amorphous Si50Ba50 oxynitride with 22% N was studied in ML-r2SCAN+rVV10 (remark: a learned potential made the glass), where its formation energy E_f equals -2.74 eV/atom. Within ML-r2SCAN+rVV10, glassy Al-H-Au-Cu (25 at.% H, 10 at.% Au and 9 at.% Cu, balance Al, density 2.510 g/cm³) (remark: a learned potential made the glass) is found to have a formation energy E_f of -0.03 eV/atom. Within ML-r2SCAN+rVV10, glassy Zn₂₄.₃Ti₁₉.₁O₄₅.₄N₁₁.₃ (remark: a learned potential made the glass) is found to have a formation energy E_f of -2.19 eV/atom. glassy Se-Ge-As-Ga (23 at.% Ge, 22 at.% As and 11 at.% Ga, balance Se) was studied in ML-r2SCAN+rVV10 (remark: a learned potential made the glass), where its formation energy E_f equals -0.20 eV/atom. Within ML-r2SCAN+rVV10, glassy Ta-Hf-Si-O (cation ratio Ta:Hf:Si = 64:31:5) (remark: a learned potential made the glass) is found to have a formation energy E_f of -3.22 eV/atom. glassy Si-Ba-Ge-P-O (cation ratio Si:Ba:Ge:P = 55:32:6:7) was studied in ML-r2SCAN+rVV10 (remark: a learned potential made the glass), where its formation energy E_f equals -3.00 eV/atom. Within ML-r2SCAN+rVV10, glassy B-Si-Al-K-O (cation ratio B:Si:Al:K = 60:22:11:7) (remark: a learned potential made the glass) is found to have a formation energy E_f of -2.70 eV/atom. Within ML-r2SCAN+rVV10, amorphous Hf72Ta28 oxide (remark: a learned potential made the glass) is found to have a formation energy E_f of -3.52 eV/atom.